Output of a DFT surrogate for materials that may not exist

ML-r2SCAN run on fcc Pd, isolated Pt impurity finished: enthalpy of solution from the pure element = -0.10 eV
ML-r²SCAN with HSE06 band edges run on brownmillerite-type Ca2Al2O5, Cr_Al, in the growth that favours it most (remark: further charges may be stable) finished: formation energy with the Fermi level at midgap = -0.02 eV
ML-r²SCAN+rVV10 with HSE06 band edges run on film of tetragonal SrTiN2(001) on hexagonal MoSe2(0001) finished: valence-band edge of SrTiN2 above that of MoSe2 = 0.76 eV
ML-r2SCAN run on Pd2 Sb1 Sr2(120) surface in Fdd2 finished: electron work function = 3.07 eV
ML-r²SCAN+rVV10 run on As1 Nb1 Se5 in P2 finished: formation energy from the elements = -0.46 eV per atom
ML-HSE06 run on BiRuSe in P21/c, interstitial H (remark: further charges may be stable) finished: (+1/0) level relative to the valence band maximum = 0.92 eV
ML-r²SCAN+rVV10 run on Cd1 I2 in P-3m1 finished: isotopically pure average lattice thermal conductivity at 300 K (r2SCAN, BTE) = 1.13 W m-1 K-1
ML-r2SCAN run on ordered In0.125Al0.875N in P31m finished: isotopically pure average lattice thermal conductivity at 300 K (r2SCAN, BTE) = 105 W m-1 K-1
ML-r²SCAN with HSE06 band edges run on ZrN on Si(100), with segregated In (remark: this method failed a lab check) finished: Schottky barrier to the conduction band = 0.54 eV
ML-r²SCAN on a learned potential's paths run on Y2Si46Sn2As2Rh5 in Cmmm, Rh migration by the interstitial mechanism, path: the easiest finished: E_mig = 1.09 eV
ML-HSE06 + spin-orbit coupling run on interface of InAs1−xPx (x = 0.875) with InxAl1−xSb (x = 0.1875), coherently strained to (001)-oriented InP (remark: this method failed a lab check) finished: conduction-band edge of In0.1875Al0.8125Sb above that of InAs0.125P0.875 = 0.60 eV
ML-r2SCAN run on W2Fe3Co in P63/mmc, (10-10) surface finished: E_surf = 2.91 J m-2
ML-r2SCAN run on Cd1 O3 Zn2(010) surface in Cc, from the bulk band edges finished: IP = 5.85 eV
ML-r2SCAN run on face-centered cubic Zn, isolated Sn impurity finished: enthalpy of solution from the pure element = 0.84 eV
ML-r2SCAN run on Pt9 Rh1 Zr2 in P4/mmm finished: r2SCAN plasma frequency = 3.42 eV
ML-r2SCAN run on Al9 Ba3 Pd2 in Immm finished: formation energy from the elements = -0.40 eV per atom
ML-r²SCAN+rVV10 run on TiAl(101)/VN(001) (remark: this method failed a lab check) finished: ideal work of separation (W_sep) = 2.41 J m-2
ML-LDA run on Co1 Si2 Y1 in P1 finished: G = 72 GPa
ML-HSE06 run on paraelectric Sn2P2S6(011) surface, from the bulk band edges finished: IP = 6.18 eV
ML-r²SCAN+rVV10 run on Am3 Br3 I3 S3 Sc2 in P4/nmm finished: G = 16.2 GPa
ML-HSE06 + spin-orbit coupling run on interface of ZnxCd1−xSe (x = 0.3125) with In0.25Al0.75As0.625Sb0.375, coherently strained to (001)-oriented GaSb (remark: this method failed a lab check) finished: conduction-band edge of In0.25Al0.75As0.625Sb0.375 above that of Zn0.3125Cd0.6875Se = 0.77 eV
ML-r²SCAN+rVV10 with HSE06 band edges run on film of cubic CdTe(110) on hexagonal CdSe(10-10) finished: valence-band edge of CdTe above that of CdSe = 0.55 eV
ML-HSE06 run on Ga1 S3 Si1 Y5 in Cm finished: predicted VBM–CBM gap = 0.00 eV
ML-r2SCAN run on crystalline Be on amorphous ZrO2 (remark: a learned potential made the glass; this method failed a lab check) finished: eWF = 3.92 eV
ML-HSE06 run on Li2 Pu1 Te4 Y1 in P2/m finished: predicted VBM–CBM gap = 1.41 eV
ML-r2SCAN run on CaGdGa4 in P-3m1, (20-21) surface finished: E_surf = 1.07 J m-2
ML-r²SCAN, quasi-harmonic to first order run on Ge5 Zr6 in Ibam finished: r2SCAN-calculated average linear thermal expansivity at T = 300 K = 9.1 10⁻⁶/K
ML-r2SCAN run on F6 Si1 Sr1(01-15) surface in R-3m, from the bulk band edges finished: IP = 9.60 eV
ML-r2SCAN run on Ga1 In1 Mg1 S4 in I-4 finished: K0 = 38.5 GPa
ML-HSE06 + spin-orbit coupling run on interface of Si1−xGex (x = 0.40625) with Si0.75Ge0.15625Sn0.09375, coherently strained to (001)-oriented InSb (remark: this method failed a lab check) finished: conduction-band edge of Si0.75Ge0.15625Sn0.09375 above that of Si0.59375Ge0.40625 = 0.13 eV
ML-r2SCAN run on La3Au3Sb4 in I-43d finished: K0 = 78 GPa
ML-r2SCAN run on Ca1 K2 O8 S2 in C2/c (remark: without LO-TO splitting) finished: highest phonon wavenumber at q = 0 (without LO–TO splitting) = 1192 cm-1